Predictions of a model fitted to DFT for real and hypothetical materials (not first-principles results)

| Formula | Symmetry | System | Theory | Result |
|---|---|---|---|---|
| ZnGaCrSe4 | P-1, #2 | at 300 K | ML-r2SCAN+U | lattice thermal conductivity without isotope scattering 5.6 W/m-K |
| MgMn4Pb3O14 | P-1, #2 | - | ML-r2SCAN meta-GGA | κL (avg., isotopically pure, 300 K, r2SCAN-BTE) 2.59 W/m-K |
| Li2ZnSiTe2Se2 | Pc, #7 | temperature: 300 | ML-r2SCAN+rVV10 | κL (avg., isotopically pure, 300 K, r2SCAN-BTE) 4.4 W/m-K |
| SnI2 | C2 | - | ML-r2SCAN+rVV10 | κL (avg., isotopically pure, 300 K, r2SCAN-BTE) 0.47 W/m-K |
| kesterite Cu2MnGeS4 | - | at 300 K | ML-r2SCAN meta-GGA | lattice thermal conductivity without isotope scattering 6.2 W/m-K |
| Cu3Se6S3I2Cl | Cmc21, #36 | at 300 K | ML-r2SCAN+rVV10 | lattice thermal conductivity without isotope scattering 0.64 W/m-K |
| Li2CN2 | C2/m, #12 | - | ML-r2SCAN meta-GGA | κL (avg., isotopically pure, 300 K, r2SCAN-BTE) 10.9 W/m-K |
| CaMg2N2 | P-3m1 | - | ML-r2SCAN meta-GGA | κL (avg., isotopically pure, 300 K, r2SCAN-BTE) 14.2 W/m-K |
| TiOSe | P213 | - | ML-r2SCAN meta-GGA | κL (avg., isotopically pure, 300 K, r2SCAN-BTE) 7.8 W/m-K |
| Ho2CrN3ClO13 | P-1, #2 | at 300 K | ML-r2SCAN meta-GGA | lattice thermal conductivity without isotope scattering 1.44 W/m-K |
| CsLaSe2 | R-3m, #166 | - | ML-r2SCAN meta-GGA | κL (avg., isotopically pure, 300 K, r2SCAN-BTE) 2.38 W/m-K |
| CaSn2O2(PO4)2 | I41/amd, #141 | at 300 K | ML-r2SCAN meta-GGA | lattice thermal conductivity without isotope scattering 2.87 W/m-K |
| Rb4SrSn2GeTe10 | C2/m | temperature: 300 | ML-r2SCAN+rVV10 | κL (avg., isotopically pure, 300 K, r2SCAN-BTE) 0.264 W/m-K |
| Cs2S2 | Immm, #71 | at 300 K | ML-r2SCAN+rVV10 | lattice thermal conductivity without isotope scattering 0.96 W/m-K |
| Fe2HgSiSeS3 | Cm, #8 | - | ML-r2SCAN meta-GGA | κL (avg., isotopically pure, 300 K, r2SCAN-BTE) 1.22 W/m-K |
| RuSF2 | P3121 | at 300 K | ML-r2SCAN meta-GGA | lattice thermal conductivity without isotope scattering 6.2 W/m-K |
| ordered AlSb0.25As0.75 | P-43m, #215 | at 300 K | ML-r2SCAN+rVV10 | lattice thermal conductivity without isotope scattering 55 W/m-K |
| Rb2NaFeCl6 | Fm-3m, #225 | at 300 K | ML-r2SCAN+U+rVV10 | lattice thermal conductivity without isotope scattering 0.80 W/m-K |
| SiBPN4 | R3, #146 | - | ML-r2SCAN+rVV10 | κL (avg., isotopically pure, 300 K, r2SCAN-BTE) 98 W/m-K |
| Na5InO4 | P21/m, #11 | at 300 K | ML-r2SCAN meta-GGA | lattice thermal conductivity without isotope scattering 2.65 W/m-K |
| GaTaO4 | P2/c, #13 | at 300 K | ML-r2SCAN meta-GGA | lattice thermal conductivity without isotope scattering 9.2 W/m-K |
| Hg6SiSe8 | P-42m, #111 | - | ML-r2SCAN+rVV10 | κL (avg., isotopically pure, 300 K, r2SCAN-BTE) 0.34 W/m-K |
| YBiCl2O2 | P2/m, #10 | at 300 K | ML-r2SCAN+rVV10 | lattice thermal conductivity without isotope scattering 3.7 W/m-K |
| ordered AgGa0.5Al0.5Te2 | I-4, #82 | temperature: 300 | ML-r2SCAN meta-GGA | κL (avg., isotopically pure, 300 K, r2SCAN-BTE) 1.71 W/m-K |